Machine-learning estimates, not calculations

| Crystal | Theory | Remark | Result |
|---|---|---|---|
| WN(0001) on Ta2N(11-2-1) | estimated r2SCAN+rVV10 | - | work of separation (WoS) 5.61 J/m² |
| I4/mcm W5Si3(110) on P42/nmc HfO2(101) | estimated r2SCAN+rVV10 | this method failed a lab check: work of separation | work of separation (WoS) 1.54 J/m² |
| Ir3Si4(100) on HoMg(100) | estimated r2SCAN+rVV10 | - | work of separation (WoS) 3.82 J/m² |
| Pd2B(101) on Ti2N(110) | estimated r2SCAN+rVV10 | - | work of separation (WoS) 4.41 J/m² |
| CuAl2(110) on Ru5Si3(100) | estimated r2SCAN+rVV10 | - | work of separation (WoS) 4.25 J/m² |
| CoPt(100) on BaAg5(11-21) | estimated r2SCAN+rVV10 | - | work of separation (WoS) 2.63 J/m² |
| Zr(10-11) on Zr3Al3C5(0001) | estimated r2SCAN+rVV10 | - | work of separation (WoS) 3.84 J/m² |
| hexagonal Co(10-11) on AlTaO4(010) | estimated r2SCAN+rVV10 | this method failed a lab check: work of separation | work of separation (WoS) 1.31 J/m² |
| Ta2C(0001) on V2AlC(0001) | estimated r2SCAN+rVV10 | - | work of separation (WoS) 5.78 J/m² |
| MnGa(001) on YSi(001) | estimated r2SCAN+rVV10 | - | work of separation (WoS) 2.57 J/m² |
| Fm-3m YP(100) on F-43m CdTe(100) | estimated r2SCAN+rVV10 | this method failed a lab check: work of separation | work of separation (WoS) 0.62 J/m² |
| Fm-3m Ir(100) on Pa-3 PtP2(100) | estimated r2SCAN+rVV10 | this method failed a lab check: work of separation | work of separation (WoS) 3.89 J/m² |
| V3B4(110) on HfN(100) | estimated r2SCAN+rVV10 | - | work of separation (WoS) 2.76 J/m² |
| Pnma MoGe2(001) on I41/amd WB(001) | estimated r2SCAN+rVV10 | - | work of separation (WoS) 3.42 J/m² |
| Pd3P2S8(0001) on Ca3AsN(110) | estimated r2SCAN+rVV10 | - | work of separation (WoS) 0.71 J/m² |
| P6/mmm SrAg5(10-10) on Fm-3m Li3Sb(100) | estimated r2SCAN+rVV10 | this method failed a lab check: work of separation | work of separation (WoS) 1.18 J/m² |
| PdGa(100) on BaCl2(100) | estimated r2SCAN+rVV10 | this method failed a lab check: work of separation | work of separation (WoS) 0.53 J/m² |
| Pm-3m TiRu(111) on Im-3m Mo(100) | estimated r2SCAN+rVV10 | - | work of separation (WoS) 4.97 J/m² |
| ZrRu(100) on Be(10-10) | estimated r2SCAN+rVV10 | - | work of separation (WoS) 4.78 J/m² |
| AlInAs2(100) [zincblende (110)] on LiZnN(110) | estimated r2SCAN+rVV10 | - | work of separation (WoS) 1.14 J/m² |
| Pd(100) on Bi12SiO20(100) | estimated r2SCAN+rVV10 | this method failed a lab check: work of separation | work of separation (WoS) 1.43 J/m² |
| CrO2(100) on LiI(110) | estimated r2SCAN+rVV10 | this method failed a lab check: work of separation | work of separation (WoS) 0.72 J/m² |
| cubic ZrO2(111) on BaMg2Sb2(0001) | estimated r2SCAN+rVV10 | - | work of separation (WoS) 0.81 J/m² |
| Fm-3m Ir(111) on Fm-3m RbI(110) | estimated r2SCAN+rVV10 | this method failed a lab check: work of separation | work of separation (WoS) 0.68 J/m² |
| TiSe2(0001) on MgB9N(0001) | estimated r2SCAN+rVV10 | this method failed a lab check: work of separation | work of separation (WoS) 0.84 J/m² |
| Li3As(10-10) on KErS2(10-14) | estimated r2SCAN+rVV10 | - | work of separation (WoS) 0.59 J/m² |
| YCu5(0001) on GeSb2Te4(0001) | estimated r2SCAN+rVV10 | this method failed a lab check: work of separation | work of separation (WoS) 1.45 J/m² |
| CoAl(110) on trigonal boria-structured B2O3(01−11) | estimated r2SCAN+rVV10 | this method failed a lab check: a work of adhesion's change between two substrates | interfacial cleavage energy 0.42 J/m² |
| V3B4(001) on Ti3InN(111) | estimated r2SCAN+rVV10 | - | work of separation (WoS) 4.37 J/m² |
| Co2Si(100) on Pt(111) | estimated r2SCAN+rVV10 | - | work of separation (WoS) 4.19 J/m² |
| P63/mmc TaS2(0001) on P63mc ZnO(0001)A | estimated r2SCAN+rVV10 | this method failed a lab check: work of separation | work of separation (WoS) 1.26 J/m² |
| V8N(100) on KYS2(10-14) | estimated r2SCAN+rVV10 | this method failed a lab check: work of separation | work of separation (WoS) 1.66 J/m² |